Estimates, from a fitted model

# ML-estimated Debye temperature [K]; ML-estimated enthalpy of formation [eV/atom]; ML-estimated shear modulus [gigapascals]
LaSnIr is 230 -0.8 42.6
CuTiZrBi is 260 -0.37 49.7
HfVMo is 280 -0.13 51
Sr$_2$CuTe$_{0.21}$W$_{0.79}$O$_6$ is 370 -2.5 57
CaSn$_3$N [I4mm] is 220 -0.35 24.9
Re$_{0.76}$W$_{0.24}$ is 350 0.02 155
Ca$_2$LuRuO$_6$ is 470 -2.8 74
Nd$_2$Al$_5$Ir$_3$ is 290 -0.9 53
WO$_{2.8}$F$_{0.2}$ is 370 -2.2 64
Hf0.75Ti0.25O2 is 470 -3.7 95
LuLa$_2$Os$_3$ is 180 -0.24 38.4
ZrNiGe is 440 -0.8 87
EuCo$_{1.37}$Ni$_{0.63}$As$_2$ is 240 -0.73 38.6
SrCu$_2$Sb$_{0.42}$As$_{1.58}$ is 230 -0.58 25.2
PrBiSTeO is 200 -1.7 26.7
TbOs$_2$ is 260 -0.27 76
Fe$_{0.8}$Mo$_{0.2}$ is 440 0.03 92
SmCr$_{0.906}$Ge$_{1.2}$Cu$_{1.8}$ is 300 -0.43 51
Hf$_2$ZrNiPt$_3$As$_4$ [Pm] is 270 -0.9 56
Rh$_{0.8}$Co$_{0.2}$ is 450 0.02 131
Pr$_2$MnCoO$_6$ is 410 -2.8 67
Rh$_{0.9}$Bi$_{0.756}$Sb$_{0.084}$Se is 260 -0.48 52
Ba$_2$Ti$_2$P$_2$SF$_2$ is 310 -2.4 37.5
Ti$_2$Mn$_{0.1}$Ni$_{0.9}$O$_5$ is 610 -2.8 76